compound & space group & method & result \\
\hline
ScAgHfS$_{4}$ & No. 74 & ML-HSE06 hybrid DFT & n 2.60 \\
K$_{2}$Cu$_{2}$Br$_{7}$ & No. 2 & ML-r2SCAN+rVV10 & energy separation to the next conduction band of the same spin 0.62 eV \\